Estimates for ideal, clean interfaces

tetragonal Mo₂B(001) deposited on CsCl-type TlCl(110) was studied in surrogate r2SCAN+rVV10 (remark: this method failed a lab check: work of separation), where its W_sep equals 1.39 J/m².